Estimates, from a fitted model

Columns: ML-estimated thermal conductivity κ [W m⁻¹ K⁻¹]; ML-estimated Young's modulus [GPa]
Si$_{5}$Sn$_{3}$Se is 8.1, 90
Rb3ZnI3Cl2 is 0.51, 16
Al$_{0.8}$Ga$_{1.2}$O$_{3}$ is 9.8, 290
orthorhombic FeBa$_{2}$GdTe$_{5}$ (Cmc2$_{1}$) is 0.61, 45
cubic Sc$_{3}$Ni$_{3}$Sb$_{4}$ (I$\bar{4}$3d) is 4.45, 150
Cs$_{3}$BiS$_{4}$ is 0.63, 17
Cd$_{0.96}$Mg$_{0.04}$ is 65, 55
CdSiSb$_{2}$ is 4.68, 64